Values estimated by a neural network for real and hypothetical materials (not simulated directly).

According to ML-r2SCAN, Ga2Si4B9 [C2/m, monoclinic] has an E_f of 0.07 eV per atom.
At the ML-r2SCAN+rVV10 level, CsCr5Ga2Se2S9 [P2/m] shows an E_f of -1.06 eV per atom.
At the ML-r2SCAN level, Hf4FeC3P2 [P21/m, monoclinic] shows an E_f of -0.96 eV per atom.
At the ML-r2SCAN level, ZnRu6P4 [P-6m2] shows an E_f of -0.50 eV per atom.
At the ML-r2SCAN+rVV10 level, Co8BiAs7 [F-43m, cubic] shows an E_f of -0.06 eV per atom.
At the ML-r2SCAN level, BePdCl6 [P1, triclinic] shows an E_f of -0.94 eV per atom.
According to ML-r2SCAN, CrSn23O48 [C2] has an E_f of -1.82 eV per atom.
At the ML-r2SCAN level, Ti6NiCu [I4/mmm, tetragonal] shows an E_f of -0.10 eV per atom.
According to ML-r2SCAN, Sc3ZrRh2W3 [P-62m] has an E_f of -0.27 eV per atom.
According to ML-r2SCAN, RaTa8O14 [Pbam] has an E_f of -2.82 eV per atom.
According to ML-r2SCAN, YPtZn2Al [Imm2] has an E_f of -0.72 eV per atom.
At the ML-r2SCAN+U level, Ca3CrO5 [P4/nmm, tetragonal] shows an E_f of -2.91 eV per atom.